WHf8 (I4/mmm) | ML-r2SCAN+rVV10, quasi-harmonic to first order | mean linear thermal expansion coefficient at 300 K from r2SCAN: 7 ×10⁻⁶ K⁻¹
IrCuO3 (P-1) | ML-r²SCAN | mean linear CTE at 300 K: 6 ×10⁻⁶ K⁻¹
W4CdPb3O14 (R-3m) | ML-r2SCAN, quasi-harmonic to first order | mean linear thermal expansion coefficient at 300 K from r2SCAN: 8 ×10⁻⁶ K⁻¹
Rh6Al2B (Fm-3m) | ML-r²SCAN | mean linear CTE at 300 K: 9 ×10⁻⁶ K⁻¹
MnSi (P213) | ML-r2SCAN, quasi-harmonic to first order | mean linear thermal expansion coefficient at 300 K from r2SCAN: 10 ×10⁻⁶ K⁻¹
BiGdO3 (R3c) | ML-r²SCAN | mean linear CTE at 300 K: 7 ×10⁻⁶ K⁻¹
GaTlO2 (Cccm) | ML-r2SCAN, quasi-harmonic to first order | mean linear thermal expansion coefficient at 300 K from r2SCAN: 13 ×10⁻⁶ K⁻¹
CuZn (Pnma) | ML-r²SCAN | mean linear CTE at 300 K: 19 ×10⁻⁶ K⁻¹
ZnCuMnP2 (P1) | ML-r2SCAN+rVV10 | mean linear CTE at 300 K: 13 ×10⁻⁶ K⁻¹
LiSi2Ag3Se6 (Cc) | ML-r²SCAN | mean linear CTE at 300 K: 12 ×10⁻⁶ K⁻¹
V7ZrN8 (Fm-3m) | ML-r²SCAN | mean linear CTE at 300 K: 7 ×10⁻⁶ K⁻¹
Pb2Ba3S7 (R-3c) | ML-r2SCAN, quasi-harmonic to first order | mean linear thermal expansion coefficient at 300 K from r2SCAN: 19 ×10⁻⁶ K⁻¹
DyLaO2Cl2 (P4/nmm) | ML-r2SCAN, quasi-harmonic to first order | mean linear thermal expansion coefficient at 300 K from r2SCAN: 15 ×10⁻⁶ K⁻¹
Pd3Cd2Ba2 (P-3m1) | ML-r2SCAN+rVV10, quasi-harmonic to first order | mean linear thermal expansion coefficient at 300 K from r2SCAN: 17 ×10⁻⁶ K⁻¹
SeWB2 (Amm2) | ML-r2SCAN, quasi-harmonic to first order | mean linear thermal expansion coefficient at 300 K from r2SCAN: 6 ×10⁻⁶ K⁻¹
Ni13CaGe7 (P-3m1) | ML-r2SCAN, quasi-harmonic to first order | mean linear thermal expansion coefficient at 300 K from r2SCAN: 14 ×10⁻⁶ K⁻¹
Sn2Zr (P6422) | ML-r²SCAN | mean linear CTE at 300 K: 12 ×10⁻⁶ K⁻¹
Lu3Y8Tb21O48 (Pnma) | ML-r2SCAN, quasi-harmonic to first order | mean linear thermal expansion coefficient at 300 K from r2SCAN: 7 ×10⁻⁶ K⁻¹
Mn5Sn3 (I4/mcm) | ML-r²SCAN | mean linear CTE at 300 K: 21 ×10⁻⁶ K⁻¹
MoP2 (I4/mmm) | ML-r²SCAN | mean linear CTE at 300 K: 7 ×10⁻⁶ K⁻¹
AlLiSiO4 (R3) | ML-r²SCAN | mean linear CTE at 300 K: 4 ×10⁻⁶ K⁻¹
GdB4F13 (Amm2) | ML-r2SCAN+rVV10 | mean linear CTE at 300 K: 20 ×10⁻⁶ K⁻¹
Mo2Te3 (C2/m) | ML-r2SCAN, quasi-harmonic to first order | mean linear thermal expansion coefficient at 300 K from r2SCAN: 13 ×10⁻⁶ K⁻¹
BaMg21Zn7TeS28 (P-43m) | ML-r2SCAN, quasi-harmonic to first order | mean linear thermal expansion coefficient at 300 K from r2SCAN: 6 ×10⁻⁶ K⁻¹
Mn3B2S6 (Pnnm) | ML-r2SCAN+U | mean linear CTE at 300 K: 12 ×10⁻⁶ K⁻¹
Ru13Pd3 (P4/mmm) | ML-r2SCAN, quasi-harmonic to first order | mean linear thermal expansion coefficient at 300 K from r2SCAN: 8 ×10⁻⁶ K⁻¹
Cr15Pt12C2 (Imm2) | ML-r2SCAN, quasi-harmonic to first order | mean linear thermal expansion coefficient at 300 K from r2SCAN: 10 ×10⁻⁶ K⁻¹
MnSi2 (P6222) | ML-r²SCAN | mean linear CTE at 300 K: 9 ×10⁻⁶ K⁻¹
KAs4O6N3 (P6/mmm) | ML-r²SCAN | mean linear CTE at 300 K: 17 ×10⁻⁶ K⁻¹
Al3Y2Si2 (C2/m) | ML-r2SCAN, quasi-harmonic to first order | mean linear thermal expansion coefficient at 300 K from r2SCAN: 12 ×10⁻⁶ K⁻¹
PbSi3O8 (P-4) | ML-r2SCAN+rVV10, quasi-harmonic to first order | mean linear thermal expansion coefficient at 300 K from r2SCAN: 9 ×10⁻⁶ K⁻¹
Al2AuAgS4 (I-4) | ML-r2SCAN, quasi-harmonic to first order | mean linear thermal expansion coefficient at 300 K from r2SCAN: 8 ×10⁻⁶ K⁻¹